Predictions of a model fitted to DFT for possibly hypothetical materials

[ML-r2SCAN+rVV10] Sn24H24CrN6O4 (P-1): bulk modulus = 19 GPa
[ML-r2SCAN+rVV10] Sc5Sb2As2 (Cmce): bulk modulus = 83 GPa
[ML-r2SCAN+U] Ba4CaFeRu2O12 (P4): bulk modulus = 125 GPa
[ML-r2SCAN+rVV10] C16H13NO3S2 (P21): bulk modulus = 12 GPa
[ML-r2SCAN+U] Fe4Ca3As6O24 (P-1): bulk modulus = 84 GPa
[ML-r2SCAN+U] ZnCoSO5H (P21): bulk modulus = 60 GPa
[ML-DFT (r2SCAN)] RuSn7Ga16O32 (Cm): bulk modulus = 60 GPa
[ML-DFT (r2SCAN)] Ni5RuP (P4/mmm): bulk modulus = 221 GPa
[ML-r2SCAN+rVV10] CdMgSr2Ba2S6 (P21/m): bulk modulus = 51 GPa
[ML-DFT (r2SCAN)] ZnMg2N2 (P63/mmc): bulk modulus = 123 GPa
[ML-r2SCAN+rVV10] CeNa2K2S4 (C2/m): bulk modulus = 31 GPa
[ML-DFT (PBEsol)] Hf4CoPd5Sn4 (P-42m): bulk modulus = 148 GPa